Estimates, from a fitted model

Columns: ML-estimated band gap energy [electronvolts]; ML-estimated linear expansion coefficient [10⁻⁶/K]
Mo0.02W0.98O3: 2.76, 4.8
LiAg3VTe4: 1.01, 16.4
ZnSi2O2(PO4)2: 7.27, 9.0
CdS0.74Se0.26: 2.19, 3.8
Ce4InSbS9: 1.91, 12.6
Ag2BaO2: 2.85, 12.5
MgH1.98Br0.02SO5: 7.70, 16.6
CsY(TeO3)2: 3.64, 17.7
SmZn2InTe5 (Cmc21): 1.13, 12.3
Y4Bi3S10: 1.29, 12.1
In4Ge0.1Te3Pb0.9: 0.40, 20.4
LaMg3P3 (P63/mmc): 1.16, 11.1
Cr0.53Cu1.47Se2.01: 0.62, 12.3
KBiSeO: 1.30, 21.4
NaGaGeS4: 3.26, 15.0
LaCd3Sb2Br3: 1.68, 20.4